Estimates for ideal, clean interfaces

C2/m CoGe(110) on F-43m BAs(110)
functional: surrogate r²SCAN+rVV10
remark: this method failed a lab check: work of separation
work of interfacial separation: 2 J m-2

P6/mmm YGa2(10-11) on Pnma TiB(101)
functional: surrogate r²SCAN+rVV10
work of interfacial separation: 3 J m-2